Values estimated by a neural network for known or invented materials:

- UPS (space group P4/nmm): ML-r2SCAN meta-GGA lowest plasmon 18.0 eV
- Zr3CoGa3 (space group C2/m): ML-r2SCAN meta-GGA lowest plasmon 16.2 eV
- Ti24Fe3Si2Ge4 (space group Cm): ML-r2SCAN meta-GGA lowest plasmon 18.4 eV
- Y3Zr2O3 (space group P-31m): ML-r2SCAN meta-GGA lowest plasmon 11.4 eV
- Ba3Mg4Zn10Cu3Ag (space group Pmm2): ML-r2SCAN meta-GGA lowest plasmon 10.2 eV
- Ca2Ag5Ni5 (space group Pmmm): ML-r2SCAN meta-GGA lowest plasmon 7.8 eV
- LuMn18V3Bi7 (space group P-6): ML-r2SCAN meta-GGA lowest plasmon 15.6 eV
- Sc4Ti2ZnN2 (space group R-3m): ML-r2SCAN meta-GGA lowest plasmon 13.5 eV
- Cr5Nb7 (space group Cmmm): ML-r2SCAN meta-GGA lowest plasmon 10.8 eV
- Cr6Co6Si2Ni3Ge4 (space group Imm2): ML-r2SCAN meta-GGA lowest plasmon 19.9 eV
- MgCu4Pd (space group F-43m): ML-r2SCAN meta-GGA lowest plasmon 8.3 eV
- Ca13Mn3Tl2Zn6Ni3Pt (space group P-43m): ML-r2SCAN meta-GGA lowest plasmon 11.0 eV
- Ti2Pd2Mg (space group P4/mbm): ML-r2SCAN meta-GGA lowest plasmon 11.3 eV
- MgHf2Zn6 (space group P6/mmm): ML-r2SCAN meta-GGA lowest plasmon 14.6 eV
- Nb9CuSi2 (space group Cm): ML-r2SCAN meta-GGA lowest plasmon 20.6 eV
- Nb10Ge6N (space group P-31m): ML-r2SCAN meta-GGA lowest plasmon 20.3 eV
- Zr15Nb5GaCu3 (space group P4mm): ML-r2SCAN meta-GGA lowest plasmon 16.4 eV
- BaAg9Zn2 (space group I4_1/amd): ML-r2SCAN meta-GGA lowest plasmon 7.1 eV
- MgZrAgAu (space group F-43m): ML-r2SCAN meta-GGA lowest plasmon 12.0 eV
- Mg2Ni3AuGe4 (space group P-4m2): ML-r2SCAN meta-GGA lowest plasmon 16.3 eV
- LaCuRu4 (space group R3m): ML-r2SCAN meta-GGA lowest plasmon 10.0 eV
- ErZr7Nb4C4 (space group C2/m): ML-r2SCAN meta-GGA lowest plasmon 17.9 eV
- SrZn7Rh2Au (space group R3m): ML-r2SCAN meta-GGA lowest plasmon 12.0 eV
- Ni3Pt2Bi8 (space group Cmmm): ML-r2SCAN meta-GGA lowest plasmon 14.5 eV
- Mg2Ga4ZnGe (space group R-3m): ML-r2SCAN meta-GGA lowest plasmon 13.7 eV
- BaCa2Pd3 (space group P4/mmm): ML-r2SCAN meta-GGA lowest plasmon 8.8 eV
- SmPt3B2 (space group P6/mmm): ML-r2SCAN meta-GGA lowest plasmon 15.6 eV
- MgZr5ScGa5Cu2 (space group P-3m1): ML-r2SCAN meta-GGA lowest plasmon 15.4 eV
- CuRu2O6 (space group P-31m): ML-r2SCAN+U+rVV10 lowest plasmon 5.8 eV
- Sr2MgRu4Ba3 (space group P-4m2): ML-r2SCAN meta-GGA lowest plasmon 8.0 eV
- Hf4Nb3Ge4WAu4 (space group P-6m2): ML-r2SCAN meta-GGA lowest plasmon 17.2 eV
- BaNbCu10Si2 (space group R-3c): ML-r2SCAN meta-GGA lowest plasmon 13.2 eV